Neural-network predictions (not first-principles results)

Task: estimate the ML-r²SCAN result for Cs<sub>2</sub>Li<sub>2</sub>CuGaSe<sub>4</sub> (C222).
Answer: mean electron effective mass 0.34 electron masses

Task: estimate the ML-HSE06 with spin–orbit coupling result for a GaAsSb (Sb content 68.75%)/Al<sub>0.4375</sub>In<sub>0.5625</sub>As<sub>0.0625</sub>Sb<sub>0.9375</sub> heterostructure (substrate: GaAs(001)) (remark: this method failed a lab check).
Answer: electron barrier from the first layer into the second -0.22 eV

Q: What does ML-HSE06 with spin–orbit coupling give for Al0.5625Ga0.4375As0.3125P0.6875/Zn0.8125Mg0.1875S0.125Se0.875 on GaAs(001) (remark: this method failed a lab check)?
A: The electron barrier from the first layer into the second is 0.02 eV.

Q: What does an ML model of the study of a defect (r2SCAN, against HSE06's band edges) give for a silicon interstitial (Si<sub>i</sub>) in Ba<sub>2</sub>MoO<sub>5</sub> (I4mm) (remark: further charges may be stable)?
A: The defect's formation energy in mid-gap, under the growth that favours it is 0.99 eV.